Q: What does ML-r2SCAN+rVV10 give for SnBi3Sb3Te6S5 in P4/n?
A: The energy of formation is -0.3 eV/atom.

Q: What does an ML model of a dielectric-dependent hybrid with spin–orbit coupling give for the β-(InxGa1−x)2O3 (x = 0.125)/β-Al1.25In0.25Ga0.5O3 heterojunction on a (010) β-Al0.25Ga1.75O3 substrate (remark: this method failed a lab check)?
A: The hole barrier from the first layer into the second is 0.1 eV.